Predictions of a model fitted to DFT for materials that may not exist (not simulated directly).

crystal  space group  functional  electron effective mass m* [m_0]
Sr3AgTeH2I4Br  Cm, monoclinic  ML-r2SCAN+rVV10  0.59